Surrogate-model predictions

Within surrogate r2SCAN+rVV10, the Ru(10-10)/HfB2(0001) interface is found to have an ideal work of separation of 6.26 J/m².
Within surrogate r2SCAN+rVV10, the TiAl(110)/ThSe(100) interface is found to have an ideal work of separation of 1.54 J/m².
the Cu3Al(001)/TlAgTe(001) interface was studied in surrogate r2SCAN+rVV10 (remark: this method failed a lab check: work of separation), where its ideal work of separation equals 1.4 J/m².
the MnPt(101)/Rb2P3(001) interface was studied in surrogate r2SCAN+rVV10 (remark: this method failed a lab check: work of separation), where its ideal work of separation equals 0.54 J/m².
the Ta2B(211)/Mo2B(211) interface was studied in surrogate r2SCAN+rVV10, where its ideal work of separation equals 5.6 J/m².
Zr(0001) on Nb2C(01−11) (anti-CdI2 structure) was studied in surrogate r2SCAN+rVV10 (remark: this method has passed no lab check, and failed one on pairs that react), where its ideal work of separation equals 4.02 J/m².
the InBr(010)/Te2SO7(010) interface was studied in surrogate r2SCAN+rVV10, where its ideal work of separation equals 0.19 J/m².
the TmAu(111)/HfSi2(010) interface was studied in surrogate r2SCAN+rVV10, where its ideal work of separation equals 2.82 J/m².
Fd-3m LuRh2(111) on I4/mmm ZrH2(101) was studied in surrogate r2SCAN+rVV10, where its ideal work of separation equals 3.07 J/m².
Within surrogate r2SCAN+rVV10, the Cr(110)–orthorhombic perovskite-structured LaInO3(100) interface (remark: this method failed a lab check: a work of adhesion's change between two substrates) is found to have an ideal work of separation of 2.83 J/m².
Within surrogate r2SCAN+rVV10, the VH2(111)/LuRh2(111) interface is found to have an ideal work of separation of 3.54 J/m².
Within surrogate r2SCAN+rVV10, the TmMg(110)/SnO(001) interface (remark: this method failed a lab check: work of separation) is found to have an ideal work of separation of 1.29 J/m².